Crystal  Space group  Theory  Vibrational frequency with the highest IR intensity [1/cm]
orthorhombic O5UV  Pna21, orthorhombic  ML-r2SCAN+U and HSE06  564
orthorhombic MnO9P3  Pccn, orthorhombic  ML-r2SCAN+U and HSE06  1037